melt-quenched amorphous Te-As (43 at.% As, balance Te) | an ML model of a learned potential | density: 5.42 g/cm³
amorphous Si45Y33Ta22 oxynitride with 23% N | an ML model of a learned potential | density: 4.90 g/cm³
melt-quenched amorphous Si27.3Al10.2Sc1.6O38.4N22.6 | an ML model of a learned potential | density: 2.74 g/cm³
melt-quenched amorphous Se-S-Y-Te (17 at.% S, 9 at.% Y and 7 at.% Te, balance Se) | an ML model of a learned potential | density: 4.05 g/cm³
amorphous Si58Mg38Y4 oxynitride with 33% N | an ML model of a learned potential | density: 2.89 g/cm³
melt-quenched amorphous Al23.9Si14O58.3N3.7 | an ML model of a learned potential | density: 2.68 g/cm³
melt-quenched amorphous Si30.5Y6.7O46.5N16.3 | an ML model of a learned potential | density: 3.02 g/cm³
melt-quenched amorphous As-Se-S-Ge (36 at.% Se, 10 at.% S and 2 at.% Ge, balance As) | an ML model of a learned potential | density: 4.09 g/cm³